Estimates, from a fitted model

# ML-estimated volume per atom [Å³/atom]; ML-estimated formation enthalpy per atom [eV/atom]
UZn2Cu2O3F8: 12.67 -2.48
cerium copper protactinium oxide CeCuPa2O8: 12.93 -3.35
intermetallic Th2Al5Au3: 19.81 -0.65
barium uranium sulfide Ba2U6S11: 23.7 -2.00
ThPd2Pt2C: 15.90 -0.69
BiU1.92C0.08N10H3: 13.73 -0.24
ThSeS2O9: 13.82 -1.99
Mg7UB4O16: 10.28 -3.03
intermetallic UCo3: 13.47 -0.16
K2UCrBr2O12: 16.45 -1.39
SrUSiO6: 14.67 -3.33
UAs2H2CO9: 13.68 -1.79
Th2Ge2Pd: 22.9 -0.97
U2Sr3Si4As12: 23.6 -0.69
KU2O4F5: 16.35 -3.36
ThIn2Mn: 23.3 -0.33